crystal & functional & remark & Φ$_{Bn}$ [eV] \\
\hline
cubic Mo$_{3}$Ge(100)/monoclinic Y$_{2}$Si$_{2}$O$_{7}$(110) Schottky contact & ML-r²SCAN+rVV10 with HSE06 band edges & this method failed a lab check & 2.0 \\
B2 LiTl(110)/orthorhombic La$_{2}$TiO$_{5}$(010) Schottky contact & ML-r²SCAN+rVV10 with HSE06 band edges & this method failed a lab check & 0.9 \\
Fm-3m Pt(111) on Fm-3m Mg2Si(111) & ML-r²SCAN+rVV10 with HSE06 band edges & this method failed a lab check & 0.1 \\
I4/mcm Ta2Ni(110) on I-42d MgGeAs2(110) & ML-r²SCAN+rVV10 with HSE06 band edges & this method failed a lab check & 0.7 \\
Pmmn RuB2(001) on Fd-3m Ge(111) & ML-r²SCAN+rVV10 with HSE06 band edges & this method failed a lab check & 0.7 \\
hexagonal Co(0001)/orthorhombic GeAsSe(001) Schottky contact & ML-r²SCAN+rVV10 with HSE06 band edges & this method failed a lab check & 1.0 \\
CsCl-type ErMg(100)/trigonal MgCl$_{2}$(0001) Schottky contact & ML-r²SCAN+rVV10 with HSE06 band edges & this method failed a lab check; 4f levels left out & 0.6 \\
cubic RuAl(111)/cuprite Cu$_{2}$O(111) Schottky contact & ML-r²SCAN+rVV10 with HSE06 band edges & this method failed a lab check & 0.8 \\